Surrogate-model predictions for possibly hypothetical materials:

tetragonal NdOs2Si2 [I4/mmm, tetragonal]; ML-r²SCAN; ΔEf with SOC: -0.77 eV per atom
orthorhombic NbTiZr [Imma, orthorhombic]; ML-r²SCAN+rVV10; elastic modulus (E): 75 GPa
orthorhombic gadolinium oxyorthosilicate [Pnma, orthorhombic]; ML-HSE; electronic polarizability volume: 11.2 Å³ per formula unit
triclinic B3NbO12Sb4 [P-1, triclinic]; ML-r²SCAN shifted to the HSE06 gap with spin–orbit coupling; n∞: 2.11